Estimates for ideal, clean interfaces

## film of orthorhombic AuSn4(001) on cubic FeNi3(111)
ML-predicted r²SCAN+rVV10 results
W_sep: 2.6 J/m²

## film of hexagonal Be(0001) on tetragonal NbTe4(100)
ML-predicted r²SCAN+rVV10 results
W_sep: 0.6 J/m²

## Fm-3m Au(110) on I4/m Nb5Te4(110)
ML-predicted r²SCAN+rVV10 results
W_sep: 1.3 J/m²

## film of fluorite-type PtIn2(111) on orthorhombic BaTiO3(010)
ML-predicted r²SCAN+rVV10 results
remark: this method failed a lab check: work of separation
W_sep: 0.8 J/m²

## film of orthorhombic Ru5Si3(110) on cubic TmAu(110)
ML-predicted r²SCAN+rVV10 results
W_sep: 3.5 J/m²

## film of orthorhombic YAlO3(100) on cubic CdF2(110)
ML-predicted r²SCAN+rVV10 results
W_sep: 1.7 J/m²

## film of orthorhombic Ru5Si3(110) on tetragonal Si3Ge(112) [diamond structure (110)]
ML-predicted r²SCAN+rVV10 results
remark: this method failed a lab check: work of separation
W_sep: 3.8 J/m²

## film of body-centered tetragonal In(101) on orthorhombic SrSn(001)
ML-predicted r²SCAN+rVV10 results
W_sep: 1.1 J/m²

## film of cubic RuAl(110) on cubic ScAl3(100)
ML-predicted r²SCAN+rVV10 results
W_sep: 4 J/m²

## P213 CoSi(111) on F-43m TaRuSb(110)
ML-predicted r²SCAN+rVV10 results
remark: this method failed a lab check: work of separation
W_sep: 3.5 J/m²

## Fm-3m Th(111) on Fm-3m Rh(110)
ML-predicted r²SCAN+rVV10 results
W_sep: 5.3 J/m²

## film of HfO2(010) (Pbca) on anti-PbCl2-type Cs2S(100)
ML-predicted r²SCAN+rVV10 results
W_sep: 0.6 J/m²

## film of tetragonal WSi2(001) on cubic ZnS(110)
ML-predicted r²SCAN+rVV10 results
remark: this method failed a lab check: work of separation
W_sep: 1.3 J/m²

## film of hexagonal Co(0001) on orthorhombic Sc2S3(001)
ML-predicted r²SCAN+rVV10 results
remark: this method failed a lab check: work of separation
W_sep: 1.5 J/m²

## film of cubic ScAl3(100) on orthorhombic OsP2(101)
ML-predicted r²SCAN+rVV10 results
remark: this method failed a lab check: work of separation
W_sep: 3.3 J/m²

## film of rock-salt NdSb(100) on zircon-type HfSiO4(110)
ML-predicted r²SCAN+rVV10 results
remark: this method failed a lab check: work of separation
W_sep: 0.7 J/m²